Formula	Symmetry	System	Method	Remark	Result
Sc6AgHg	Pm-3	neutral Hg vacancy (V_Hg), Hg-rich	ML-r²SCAN+rVV10	-	formation energy 3.51 eV
AlAs0.375Sb0.625/GaSb on In0.625Al0.375Sb(001)	-	-	ML-HSE06 + spin-orbit coupling	this method failed a lab check	barrier height for electrons going from the first layer to the second layer -0.29 eV
fcc copper	-	dilute limit of Ru doping	ML-DFT-r2SCAN	-	enthalpy of solution from the pure element 1.06 eV
Si0.79B0.21O0.501N0.93 glass	-	-	ML-r²SCAN+rVV10	a learned potential made the glass	material density 2.69 g/cm^3